Machine-learning estimates, not calculations

When a film of Al(110) on Ti<sub>3</sub>Se<sub>4</sub>(10-10) is calculated with ML-predicted r2SCAN+rVV10, the interface separation energy is 1.33 J m⁻². When a film of CuAu(001) on Bi<sub>3</sub>Se<sub>4</sub>(0001) is calculated with ML-predicted r2SCAN+rVV10, the interface separation energy is 1.6 J m⁻². We ran ML-predicted r2SCAN+rVV10 on a film of MgMoN<sub>2</sub>(10-12) on SnSe(111) [Cmcm] and found that its interface separation energy is 1.13 J m⁻². When Pm-3m Ba3SnO(110) on R-3m SrCN2(01-12) is calculated with ML-predicted r2SCAN+rVV10 (remark: this method failed a lab check: work of separation), the interface separation energy is 0.65 J m⁻². When a film of Li(110) on Zr<sub>2</sub>InN(0001) is calculated with ML-predicted r2SCAN+rVV10, the interface separation energy is 2 J m⁻². We ran ML-predicted r2SCAN+rVV10 on a film of CuAl(10-1) on Gd<sub>2</sub>BiO<sub>2</sub>(001) and found that its interface separation energy is 2.21 J m⁻². When a film of Ba<sub>3</sub>SnO(100) on Sr<sub>3</sub>Ti<sub>2</sub>O<sub>7</sub>(001) is calculated with ML-predicted r2SCAN+rVV10 (remark: this method failed a lab check: work of separation), the interface separation energy is 1.24 J m⁻². We ran ML-predicted r2SCAN+rVV10 on a film of NiAs(10-11) on ZrPtGe(001) and found that its interface separation energy is 2.71 J m⁻². We ran ML-predicted r2SCAN+rVV10 on a film of Cr<sub>2</sub>AlC(0001) on NdB<sub>6</sub>(111) and found that its interface separation energy is 3.91 J m⁻². We ran ML-predicted r2SCAN+rVV10 on I4/mmm K2MgH4(001) on Pm-3m SrTiO3(100) and found that its interface separation energy is 1.72 J m⁻². We ran ML-predicted r2SCAN+rVV10 on a film of YB<sub>2</sub>(11-20) on Li<sub>2</sub>S(110) (remark: this method failed a lab check: work of separation) and found that its interface separation energy is 1.37 J m⁻². When a film of HfB<sub>12</sub>(111) on BaF<sub>2</sub>(111) is calculated with ML-predicted r2SCAN+rVV10 (remark: this method failed a lab check: work of separation), the interface separation energy is 0.73 J m⁻². When P4/mmm FePt(101) on Fm-3m LaMg3(100) is calculated with ML-predicted r2SCAN+rVV10, the interface separation energy is 3.03 J m⁻². When a film of ZrTe(10-10) on CaMoO<sub>4</sub>(101) is calculated with ML-predicted r2SCAN+rVV10 (remark: this method failed a lab check: work of separation), the interface separation energy is 0.34 J m⁻². When a film of PdSe(100) on trigonal La<sub>2</sub>O<sub>3</sub>(0001) is calculated with ML-predicted r2SCAN+rVV10, the interface separation energy is 0.83 J m⁻². We ran ML-predicted r2SCAN+rVV10 on a film of HoMg(100) on CdP<sub>2</sub>(100) (remark: this method failed a lab check: work of separation) and found that its interface separation energy is 2.41 J m⁻². When a film of Nb<sub>3</sub>Pt(110) on TiNiSn(110) is calculated with ML-predicted r2SCAN+rVV10 (remark: this method failed a lab check: work of separation), the interface separation energy is 3.84 J m⁻². We ran ML-predicted r2SCAN+rVV10 on a film of VRh<sub>3</sub>(100) on Pd<sub>3</sub>B(001) and found that its interface separation energy is 4.11 J m⁻². When a film of ZnSnP<sub>2</sub>(110) on PrScO<sub>3</sub>(100) is calculated with ML-predicted r2SCAN+rVV10, the interface separation energy is 1.27 J m⁻². We ran ML-predicted r2SCAN+rVV10 on a film of AgScO<sub>2</sub>(0001) on CdCl<sub>2</sub>(0001) and found that its interface separation energy is 0.46 J m⁻². When Fm-3m Pt(111) on I-42d AgAlS2(103) is calculated with ML-predicted r2SCAN+rVV10 (remark: this method failed a lab check: work of separation), the interface separation energy is 2.15 J m⁻². When P63/mmc Ti3AlC2(0001) on Pm-3m TiIr3(111) is calculated with ML-predicted r2SCAN+rVV10, the interface separation energy is 5.52 J m⁻². When Fm-3m Ir(100) on Cmcm Pd3S(001) is calculated with ML-predicted r2SCAN+rVV10, the interface separation energy is 3.56 J m⁻². When a film of V<sub>2</sub>C(110) on cubic ZrO<sub>2</sub>(110) is calculated with ML-predicted r2SCAN+rVV10 (remark: this method failed a lab check: work of separation), the interface separation energy is 3.54 J m⁻².